Rough figures, taken from calculations and perturbed at random

MgO [Fm-3m], B on Mg's site next to N on O's site; approximate hybrid DFT (HSE06); binding energy (positive if they attract) (B_Mg(-1) + N_O(-1) → B_Mg–N_O(-2)): 1.62 eV
h-BN, Mg_{B}–Be_{B} pair; approximate hybrid DFT (HSE06) (remark: Be_B–Mg_B(-1) has rearranged away from the named sites); binding energy (positive if they attract) (Be_B(-1) + Mg_B(0) → Be_B–Mg_B(-1)): 1.03 eV
zircon (ZrSiO4), P_{Si}–P_{Si} pair; approximate hybrid DFT (HSE06); binding energy (positive if they attract) (Fermi level at the valence band's top): -0.14 eV
zinc-blende AlAs, V_{Al}–O_{As} pair; approximate hybrid DFT (HSE06) (remark: v_Al can rearrange into a lower defect); binding energy (positive if they attract) (Fermi level at the conduction band's bottom): 1.29 eV
α-quartz SiO2 [P3_221], O_{i}–Zr_{Si} pair; approximate hybrid DFT (HSE06); binding energy (positive if they attract) (Zr_Si(0) + O_i(+1) + h⁺ → Zr_Si–O_i(+2)): 1.66 eV
wurtzite AlN [P6_3mc], Ga_{Al}–B_{Al} pair; approximate hybrid DFT (HSE06); binding energy (positive if they attract) (between neutral defects): -0.17 eV
cubic diamond (C), Si_{C}–B_{C} pair; approximate hybrid DFT (HSE06); binding energy (positive if they attract) (between neutral defects): 0.12 eV
wurtzite GaN [P6_3mc], V_{Ga}–Ca_{Ga} pair; approximate hybrid DFT (HSE06) (remark: Ca_Ga–v_Ga(+2) can rearrange into a lower defect; the host may rearrange around Ca_Ga–v_Ga(+2); Ca_Ga–v_Ga can rearrange into a lower defect); binding energy (positive if they attract) (Ca_Ga(+1) + v_Ga(+1) → Ca_Ga–v_Ga(+2)): 2.46 eV